Learned estimates of DFT results for possibly hypothetical materials (not first-principles results):

| Formula | Symmetry | Case | Method | Remark | Result |
|---|---|---|---|---|---|
| Mg2ErNbO6 | R-3 | - | ML-r2SCANh | - | static dielectric constant 22.6 |
| Ca2InGa6 | P-3m1 | - | ML-DFT (r2SCAN) | - | formation energy -0.37 eV/atom |
| amorphous Pb39Hf37Zr24 oxide | - | - | ML-r2SCAN+rVV10 | a learned potential made the glass | Young's modulus 73 GPa |
| cubic ScRh3(100)/hexagonal ZnS(0001)A, lattice match 2 | - | - | ML-r2SCAN+rVV10 | this method failed a lab check | work of separation 2.56 J/m² |
| melt-quenched amorphous silicon scandium oxynitride (Sc/(Si+Sc) = 0.12, N/(N+O) = 0.17) | - | - | ML-DFT (r2SCAN) | a learned potential made the glass | predicted gap with tail states 3.54 eV |
| AgAl3O5 | Pna21 | (100) surface, from the bulk band edges | ML-DFT (r2SCAN) | - | ionization energy 6.29 eV |
| CaLi2Sb2S4 | R-3m | Ru interstitial (Ru_i) | an ML model of the study of a defect (r2SCAN, against HSE06's band edges) | further charges may be stable | defect's formation energy in mid-gap, under the growth that favours it 2.50 eV |
| hexagonal Nb2AlC(0001)/rhombohedral MoS2(0001) | - | - | ML-r2SCAN+rVV10 with HSE06 band edges | this method failed a lab check | electron barrier 0.61 eV |